Estimates from a network trained on simulations for possibly hypothetical materials (not calculations)

When the (001) face of Ta2Al4Zn3Ag9 (space group P4/mmm) is calculated with ML-r2SCAN meta-GGA, the work function is 4.2 eV. We ran ML-r2SCAN meta-GGA on the (0001) face of Ti6ZnGa (space group P-6m2) and found that its work function is 4.3 eV. We ran ML-r2SCAN meta-GGA on the (11-3) surface of PdRh3P2 (space group C2/m) and found that its work function is 4.9 eV. We ran ML-r2SCAN meta-GGA on the (001) surface of ThTaN2 (space group Pnma) and found that its work function is 3.4 eV. We ran ML-r2SCAN meta-GGA on the (01-11) surface of CsAl2SnS2 (space group P-3m1) and found that its work function is 3.4 eV. We ran ML-r2SCAN meta-GGA on the (10-12) face of Cr2GeC (chromium germanium carbide) (space group P63/mmc) and found that its work function is 4.2 eV. When the (001) surface of Ag3Au2 (space group I4/mmm) is calculated with ML-r2SCAN meta-GGA, the work function is 4.5 eV. We ran ML-r2SCAN meta-GGA on the (001) surface of HfAgIn (space group Pmmn) and found that its work function is 4.2 eV.